Estimates for ideal, clean interfaces

We ran estimated r²SCAN+rVV10 on Rh(111) on top of 4H-type SiC(10−10) (remark: this method failed its lab check) and found that its work of interfacial separation per unit area is 3.8 J m⁻². We ran estimated r²SCAN+rVV10 on hexagonal AlB2(10-12)/cubic TiN(100) and found that its interface separation energy is 1.9 J m⁻². We ran estimated r²SCAN+rVV10 on fcc Pt(111)/cubic ErAuSn(110) (remark: this method failed a lab check: work of separation) and found that its interface separation energy is 3.7 J m⁻². We ran estimated r²SCAN+rVV10 on bcc V(111)/cubic MgS(100) (remark: this method failed a lab check: work of separation) and found that its interface separation energy is 1.7 J m⁻². We ran estimated r²SCAN+rVV10 on orthorhombic BaAg2(011)/rhombohedral PdCoO2(0001) and found that its interface separation energy is 3.1 J m⁻². We ran estimated r²SCAN+rVV10 on rhombohedral NiS(02-21)/α-Pt2Si(101) and found that its interface separation energy is 1.7 J m⁻². We ran estimated r²SCAN+rVV10 on bcc Na(100)/hexagonal BaAgP(10-12) (remark: this method failed a lab check: work of separation) and found that its interface separation energy is 0.6 J m⁻². When Pt(001) on top of LaGaO3(010) is calculated with estimated r²SCAN+rVV10 (remark: this method failed a lab check: a work of adhesion's change between two substrates), the work of interfacial separation per unit area is 2.2 J m⁻². When fcc Ag(110)/cubic RuS2(100) is calculated with estimated r²SCAN+rVV10 (remark: this method failed a lab check: work of separation), the interface separation energy is 1.3 J m⁻². We ran estimated r²SCAN+rVV10 on P63/mmc V2GaC(0001) on Fm-3m K2O(111) (remark: this method failed a lab check: work of separation) and found that its interface separation energy is 0.6 J m⁻². When cubic C(111)/rhombohedral SbI3(0001) is calculated with estimated r²SCAN+rVV10, the interface separation energy is 0.5 J m⁻². When cubic ScF3(110)/monoclinic Al2O3(100) is calculated with estimated r²SCAN+rVV10, the interface separation energy is 0.9 J m⁻². We ran estimated r²SCAN+rVV10 on Fm-3m HoN(100) on P42/nmc HfO2(001) and found that its interface separation energy is 1.6 J m⁻². When Fm-3m Au(110) on Amm2 BaTiO3(010) is calculated with estimated r²SCAN+rVV10 (remark: this method failed a lab check: work of separation), the interface separation energy is 0.9 J m⁻². We ran estimated r²SCAN+rVV10 on tetragonal ZrS(001)/cubic SrTe(100) (remark: this method failed a lab check: work of separation) and found that its interface separation energy is 0.4 J m⁻². We ran estimated r²SCAN+rVV10 on orthorhombic NiFe2O4(100) [spinel (110)]/cubic MgAl2O4(110) and found that its interface separation energy is 4.6 J m⁻². We ran estimated r²SCAN+rVV10 on R-3m Sb2Te3(0001) on Cmc21 Ag5SbS4(110) and found that its interface separation energy is 0.3 J m⁻². When trigonal Co2AlSi2(01-11)/cubic IrP3(100) is calculated with estimated r²SCAN+rVV10 (remark: this method failed a lab check: work of separation), the interface separation energy is 2.1 J m⁻². When P63/mmc Sr(10-11) on Pnma Ca2SiO4(110) is calculated with estimated r²SCAN+rVV10 (remark: this method failed a lab check: work of separation), the interface separation energy is 0.7 J m⁻². We ran estimated r²SCAN+rVV10 on cubic Ir(111)/rhombohedral CuInO2(11-20) (remark: this method failed a lab check: work of separation) and found that its interface separation energy is 1.8 J m⁻². We ran estimated r²SCAN+rVV10 on R-3m PtCoO2(0001) on R-3c InF3(11-20) (remark: this method failed a lab check: work of separation) and found that its interface separation energy is 2.5 J m⁻². When tetragonal Hf5Te4(100)/hexagonal LaCu2(10-10) is calculated with estimated r²SCAN+rVV10, the interface separation energy is 1.2 J m⁻². We ran estimated r²SCAN+rVV10 on rhombohedral CuInO2(11-20)/orthorhombic Li2PdO2(001) and found that its interface separation energy is 1 J m⁻². We ran estimated r²SCAN+rVV10 on tetragonal Nb5Te4(110)/hexagonal NdGa2(0001) and found that its interface separation energy is 1.6 J m⁻².